Rough figures, taken from calculations and perturbed at random

* ZnO (P63mc), 0 state of S in interstitial configuration, wurtzite: approximate HSE06 energy barrier for diffusion (excluding formation) (in all three dimensions) 1.1 eV
* monoclinic HfO2, Sn(i) in charge state +4: approximate r2SCAN diffusion barrier (within the (-1 0 2) plane) 2.36 eV
* C, interstitial Ge, q = 0, diamond-cubic, unpaired electrons: 2: approximate r2SCAN (remark: If the spin changes on the way, to 0 unpaired electrons, the barrier in r2SCAN could be as low as 7.22 eV, or lower if opposite spins part; If the spin changes on the way, to 0 unpaired electrons, the barrier in HSE06 could be as low as 7.20 eV, or lower if opposite spins part) migration energy (in all three dimensions) 7.59 eV
* fcc Ni, vacancy-mediated Ge_Ni (V_Ni partner): approximate r2SCAN migration energy (in all three dimensions) 1.62 eV
* In2O3, interstitial Ru atom carrying total charge +2, bixbyite: approximate r2SCAN (remark: At the highest saddle the closed shell isn't the lowest electronic state; If the spin changes on the way, to 2 unpaired electrons, the barrier in r2SCAN could be as low as 2.16 eV) hopping barrier for long-range diffusion (in all three dimensions) 2.34 eV
* bulk 2H-WSe2, interstitial N, q = -1: approximate r2SCAN diffusion barrier (within the (0 0 1) plane) 3.29 eV
* BeO (P63mc), Si migration by the interstitial mechanism, wurtzite, charge +4: approximate r2SCAN (remark: In r2SCAN another form that isn't compact lies up to 0.5 eV below the one that the barrier counts from) migration enthalpy (within the (0 0 1) plane) 2.48 eV
* bcc Nb, In(Nb) diffusing via V(Nb): approximate r2SCAN migration enthalpy (in all three dimensions) 0.87 eV
* zinc-blende AlAs, interstitial Hf atom in charge state +1, unpaired electrons: 3: approximate HSE06 (remark: If the spin changes on the way, to 1 unpaired electrons, the barrier in r2SCAN could be as low as 1.39 eV) migration enthalpy (in all three dimensions) 2.31 eV
* InP (F-43m), Ar_int with charge 0, zinc-blende: approximate r2SCAN migration barrier (in all three dimensions) 0.49 eV
* InGaZnO4 (P2/m), Hf in interstitial configuration [+4], ordered crystalline: approximate r2SCAN (remark: In r2SCAN a form with the displaced host atom further from the guest, or the host further rearranged, lies up to 0.9 eV below the lowest compact form) energy barrier for diffusion (excluding formation) (along [0 1 0]) 2.06 eV
* rutile GeO2, +1 state of the H interstitial: approximate r2SCAN energy barrier for diffusion (excluding formation) (along [0 0 1]) 0.56 eV
* SnO2 (P42/mnm), La_int(+3), rutile: approximate HSE06 (remark: The lowest form's or the saddle's largest moves, in the smaller cell and then in HSE06, add up to over 0.8 Å, so HSE06's value is less sure) long-range migration barrier (in all three dimensions) 1.97 eV
* bulk 2H-WS2, diffusing Co interstitials in the 0 charge state, unpaired electrons: 1: approximate HSE06 diffusion barrier (within the (0 0 1) plane) 0.98 eV
* bixbyite Sc2O3, +5 state of As atom at an interstitial site: approximate r2SCAN (remark: r2SCAN's barrier changed by -0.57 eV from the smaller supercell to the larger, so it may not be converged in the cell's size) kinetic barrier to long-range diffusion (in all three dimensions) 1.88 eV
* Al2O3, Cl interstitial in charge state +1, corundum: approximate r2SCAN rate-limiting migration barrier (in all three dimensions) 2.07 eV